Neural-network predictions (not simulated directly)

monoclinic Co12Fe2Nb2U2Si7 (Cm, no. 8), (001) slab / ML-RPBE / RPBE adsorption energy of CO -1.75 eV
P (Pnnm), (011) surface / ML-r2SCAN / adsorption energy E_ads of H at the r2SCAN level 0.51 eV
cubic nickel rhodium selenide (Ni5RhSe8) (F-43m, no. 216), (331) slab / ML-RPBE / adsorption energy of atomic hydrogen at the GGA-RPBE level 0.10 eV
triclinic titanium niobium ruthenium sulfide (Ti3Nb3Ru4S16) (P-1, no. 2), (121) slab / ML-RPBE / RPBE adsorption energy of CO -1.31 eV